ZnBe₇O₈ in P-4m2, no. 115 by ML-r2SCAN meta-GGA → electronic permittivity 3.15
LiSrBiS₃ in P2₁/m, no. 11 by ML-HSEsol → electronic permittivity 6.39
SrIn2Se2S2 in Cccm by ML-HSE06 hybrid DFT → electronic permittivity 5.44
YAuF₆ in R-3, no. 148 by ML-r2SCAN and HSE06 → electronic permittivity 2.37